Surrogate-model predictions

At the ML-r2SCAN+rVV10 level, Pnma BaH2(011) on R-3m RbLuO2(0001) shows an ideal work of separation (W_sep) of 0.21 J/m². According to ML-r2SCAN+rVV10, cubic Ir(100) covered by L12 NbRh3(110) has an ideal work of separation (W_sep) of 5.84 J/m². According to ML-r2SCAN+rVV10, CuPd(110)/ZrN(110) (rock salt structure) (remark: this method has passed no lab check, and failed one on pairs that react) has a separation work of 3.36 J/m². At the ML-r2SCAN+rVV10 level, antifluorite K2S(111) covered by trigonal InSiTe3(0001) shows an ideal work of separation (W_sep) of 0.28 J/m². According to ML-r2SCAN+rVV10, monoclinic NdNbO4(22-1) covered by 4H-CdBr2(0001) [4H polytype] has an ideal work of separation (W_sep) of 0.39 J/m². At the ML-r2SCAN+rVV10 level, hexagonal InN(11-20) covered by fcc Rh(100) (remark: this method failed a lab check: work of separation) shows an ideal work of separation (W_sep) of 2.85 J/m². At the ML-r2SCAN+rVV10 level, cubic ScNiBi(110) covered by tetragonal BaTiO3(210) shows an ideal work of separation (W_sep) of 1.6 J/m². At the ML-r2SCAN+rVV10 level, orthorhombic FeAl6(001) covered by rhombohedral Sb(0001) shows an ideal work of separation (W_sep) of 0.98 J/m².